In place of calculations or measurements, all entries below give a machine-learned model's estimate of what the named method would yield. Some random noise has been added.

The estimated DFT-HSE06 functional places the complex binding energy for neutral defects (energy cost of separating the pair) for chlorine on the tellurium site next to cobalt on the cadmium site in CdTe at 0.20 eV.
The estimated DFT-HSE06 number for the interstitial trapping energy (energy before capture minus energy after, neutral charge states throughout) of one Cr atom in an interstitial position bound to a vacant site bordered by four Sn in substitutional positions in diamond-cubic Ge (Fd-3m) is 1.9 eV.
Question: For substitutional Se at the interface between RhIn and Si(001) (remark: an idealized interface), what is the segregation energy (dopant energy at the best interface site minus that inside the semiconductor) in estimated DFT-r2SCAN? Answer: -1.9 eV.
According to estimated DFT-HSE06, the E_b for neutral defects (positive if bound) for Cr on Zr's site next to P on O's site in monoclinic ZrO2 (P21/c) equals 2.3 eV.
In the case of W(110) deposited over 12.9 atoms of F per square nanometre on rock salt-structured NbC(110) (remark: this method has passed no lab check, and failed one on pairs that react), the relaxed work of adhesion from estimated r²SCAN+rVV10 is about 1.67 J/m².
Checked the estimated r²SCAN+rVV10 relaxed film-substrate work of separation for Ag(111) in contact with Mo-terminated A15-structured Mo3Si(001) across an interface containing H at 0.45 monolayer coverage (remark: this method has passed no lab check, and failed one on pairs that react) and got 1.9 J/m².
The segregation energy (dopant energy at the best interface site minus that inside the semiconductor) for Al at an interstitial site at the Si(110) face beneath a layer of BaGe6 (remark: an idealized interface), according to estimated DFT-r2SCAN, is about -2.8 eV.
The interstitial binding energy (relative to the existing neutral cluster and a distant neutral interstitial, positive if bound) for interstitial Fe held at the SiV cluster in α-germanium, according to estimated DFT-HSE06, is 4.1 eV.
In the estimated r²SCAN+rVV10 description of an overlayer of CuAu(101) on TaN(110) (rock salt type) with an amount of H equivalent to 0.17 ML at the buried interface (remark: this method has passed no lab check, and failed one on pairs that react), the interfacial work of separation is 2.3 J/m².
Going by estimated DFT-HSE06, the binding energy E_b (energy released on pairing) for neutral defects for the lanthanum-aluminum pair (La_Si–Al_i) in zinc-blende SiC should be about 2.6 eV.
Evaluating the pair binding energy for neutral defects (positive means attraction) for the Zn$_\text{Sn}$–Mg$_\text{Sn}$ pair in α-tin(II) oxide (P4/nmm) with estimated DFT-HSE06 gives 0.38 eV.
In the case of a layer of Sb(0001) on a substrate of Mo-terminated A15-structured Mo3Si(001) with Si impurities at 1.2e15 cm⁻² sandwiched between them (remark: this method has passed no lab check, and failed one on pairs that react), the relaxed separation work (lower of the values for leaving the impurity on the film or on the substrate) from estimated r²SCAN+rVV10 is 0.66 J/m².
